Output of a DFT surrogate:

compound, space group, functional, interband ε2 (1 eV)
La6Ir3In, P21/m, ML-r2SCAN, 35.0